Machine-learning estimates, not calculations

CdP2(100)/trigonal Pr2O3(01-11); estimated r²SCAN+rVV10; W_sep 0.8 J m-2
NdMg2(111)/SrSe(100); estimated r²SCAN+rVV10 (remark: this method failed a lab check: work of separation); W_sep 0.8 J m-2
I4/mcm Hf2Ge(101) on I41/amd Sn(101); estimated r²SCAN+rVV10; W_sep 2.4 J m-2
YScO3(001)/ZnF2(100); estimated r²SCAN+rVV10; W_sep 2.3 J m-2
TaN(11-20) (P-62m)/hexagonal NbN(10-10); estimated r²SCAN+rVV10; W_sep 2.3 J m-2
MnIr(110)/HfB12(100); estimated r²SCAN+rVV10; W_sep 4.9 J m-2
P-3m1 Co2AlSi2(01-11) on Pnma Sb2S3(100); estimated r²SCAN+rVV10 (remark: this method failed a lab check: work of separation); W_sep 1.2 J m-2
HfPdSn(110)/KMgH3(110); estimated r²SCAN+rVV10; W_sep 1.7 J m-2